Values estimated by a neural network for possibly hypothetical materials (not calculations)

| Compound | Functional | Remark | Result |
|---|---|---|---|
| amorphous Be0.8Ta0.2O1.11N0.12 on InGaAs2 | ML-r2SCAN with hybrid band edges | a learned potential made the glass; this method failed a lab check | conduction-band offset (Be0.8Ta0.2O1.11N0.12 minus InGaAs2) 2.78 eV |
| a-Hf0.7Al0.3O1.85 in contact with InAlAs2 | ML-r2SCAN with hybrid band edges | a learned potential made the glass; this method failed a lab check | conduction-band offset (Hf0.7Al0.3O1.85 minus InAlAs2) 1.97 eV |
| a-Ge0.7V0.3O1.45 in contact with GaN | ML-r2SCAN with hybrid band edges | a learned potential made the glass; this method failed a lab check | conduction-band offset (Ge0.7V0.3O1.45 minus GaN) 1.14 eV |
| a-LaPO4 in contact with 4H-SiC | ML-r2SCAN with hybrid band edges | a learned potential made the glass; this method failed a lab check | conduction-band offset (LaPO4 minus 4H-SiC) 2.69 eV |
| amorphous Zr0.8Ta0.2O2.1 on GaN | ML-r2SCAN with hybrid band edges | a learned potential made the glass; this method failed a lab check | conduction-band offset (Zr0.8Ta0.2O2.1 minus GaN) 1.31 eV |
| amorphous ZnO on Si3Ge | ML-r2SCAN with hybrid band edges | a learned potential made the glass; this method failed a lab check | conduction-band offset (ZnO minus Si3Ge) -0.70 eV |
| a-N0.8Hf0.2O1.6 in contact with Si | ML-r2SCAN with hybrid band edges | a learned potential made the glass; this method failed a lab check | conduction-band offset (N0.8Hf0.2O1.6 minus Si) 1.52 eV |
| amorphous Hf0.9Si0.1O2 on monolayer MoS2 | ML-r2SCAN with hybrid band edges | a learned potential made the glass; this method failed a lab check | conduction-band offset (Hf0.9Si0.1O2 minus MoS2) 2.35 eV |
| amorphous Pr0.8Si0.2O1.6 on GaN | ML-r2SCAN with hybrid band edges | a learned potential made the glass; this method failed a lab check; 4f levels left out | conduction-band offset (Pr0.8Si0.2O1.6 minus GaN) 1.99 eV |
| a-Hf0.9Si0.1O2 in contact with 4H-SiC | ML-r2SCAN with hybrid band edges | a learned potential made the glass; this method failed a lab check | conduction-band offset (Hf0.9Si0.1O2 minus 4H-SiC) 1.08 eV |
| a-Ti0.9Sc0.1O1.95 in contact with AlGaAs2 | ML-r2SCAN with hybrid band edges | a learned potential made the glass; this method failed a lab check | conduction-band offset (Ti0.9Sc0.1O1.95 minus AlGaAs2) -0.08 eV |
| a-BTmO3 in contact with 4H-SiC | ML-r2SCAN with hybrid band edges | a learned potential made the glass; this method failed a lab check; 4f levels left out | conduction-band offset (BTmO3 minus 4H-SiC) 1.42 eV |
| a-Sm0.6P0.4O1.9 in contact with Ge | ML-r2SCAN with hybrid band edges | a learned potential made the glass; this method failed a lab check; 4f levels left out | conduction-band offset (Sm0.6P0.4O1.9 minus Ge) 3.62 eV |
| a-NbAlO4 in contact with 1L-WS2 | ML-r2SCAN with hybrid band edges | a learned potential made the glass; this method failed a lab check | conduction-band offset (NbAlO4 minus WS2) 0.53 eV |
| a-Sc0.5Hf0.5O1.07N0.46 in contact with Si | ML-r2SCAN with hybrid band edges | a learned potential made the glass; this method failed a lab check | conduction-band offset (Sc0.5Hf0.5O1.07N0.46 minus Si) 1.07 eV |
| a-B0.9C0.1O0.94N0.4 in contact with 4H-SiC | ML-r2SCAN with hybrid band edges | a learned potential made the glass; this method failed a lab check | conduction-band offset (B0.9C0.1O0.94N0.4 minus 4H-SiC) 3.34 eV |